Values estimated by a neural network for known or invented materials (not calculations)

The (010) surface of FeO3 [I222] was studied in ML-DFT (r2SCAN), where its E_vac − E_VBM equals 7.34 eV. The (111) surface of OsNiLu2O6 [P21/c] was studied in ML-DFT (r2SCAN), where its E_vac − E_VBM equals 4.69 eV.